Machine-learning estimates, not calculations

ML-predicted r2SCAN+rVV10 predicts that a hexagonal Pt2Si3(0001)/InSe(0001) (P63/mmc) stack (remark: this method failed a lab check: work of separation) has a work of separation of 0.8 J/m². ML-predicted r2SCAN+rVV10 gives R-3m Sb(0001) on Pm-3m Sc3InN(100) a work of separation of 1.35 J/m². ML-predicted r2SCAN+rVV10 predicts that TiN(001) in contact with Hf-terminated orthorhombic perovskite-type SrHfO3(010) (remark: this method failed a lab check: a work of adhesion's change between two substrates) has a work of separation of 2.43 J/m². ML-predicted r2SCAN+rVV10 predicts that Fm-3m TaN(100) on R-3m HgIn(10-14) has a work of separation of 1.37 J/m². ML-predicted r2SCAN+rVV10 predicts that a cubic CoSi(111)/orthorhombic PtSi(100) stack has a work of separation of 3.84 J/m². ML-predicted r2SCAN+rVV10 gives Pt(001) in contact with rhenium trioxide-type ReO3(110) (remark: this method has passed no lab check, and failed one on pairs that react) a work of separation of 0.75 J/m². ML-predicted r2SCAN+rVV10 predicts that Fd-3m TiW(110) [bcc (110)] on Pbam Ru5Si3(110) has a work of separation of 5.13 J/m². ML-predicted r2SCAN+rVV10 gives a cubic RhSi(100)/chalcopyrite AgAlTe2(101) stack (remark: this method failed a lab check: work of separation) a work of separation of 1.06 J/m². ML-predicted r2SCAN+rVV10 gives an orthorhombic LaRh(010)/tetragonal KInTe2(211) stack (remark: this method failed a lab check: work of separation) a work of separation of 1.03 J/m². ML-predicted r2SCAN+rVV10 predicts that a hexagonal Hf(0001)/rhombohedral Bi2Te2Se(0001) stack (remark: this method failed a lab check: work of separation) has a work of separation of 1.97 J/m². ML-predicted r2SCAN+rVV10 gives P63/mmc Os(10-10) on P21/c XeF3(11-1) (remark: this method failed a lab check: work of separation) a work of separation of 3.8 J/m². ML-predicted r2SCAN+rVV10 gives a cubic TiN(100)/cubic Ag2O(100) stack (remark: this method failed a lab check: work of separation) a work of separation of 2.62 J/m².